Formula; Symmetry; Functional; Onset of direct absorption at 1 per μm [eV]
La3AuSiSe7; P63, #173; ML-r2SCAN+rVV10 shifted to the HSE06 gap; 2.63